Surrogate-model predictions

Calculations on a hexagonal Ti(10-10)/hexagonal NbSe2(0001) stack with surrogate r2SCAN+rVV10 yield a work of separation of 2.91 J/m².

With surrogate r2SCAN+rVV10, we obtain for a TiSi2(010) (Cmcm)/cubic YMg(110) stack a work of separation of 2.85 J/m².

Calculations on Pmc21 ScAlN2(110) [wurtzite (10-10)] on P3121 BeF2(10-10) with surrogate r2SCAN+rVV10 yield a work of separation of 1.9 J/m².

Calculations on Fm-3m ScSb(100) on Pnma BeAl2O4(010) with surrogate r2SCAN+rVV10 (remark: this method failed a lab check: work of separation) yield a work of separation of 0.93 J/m².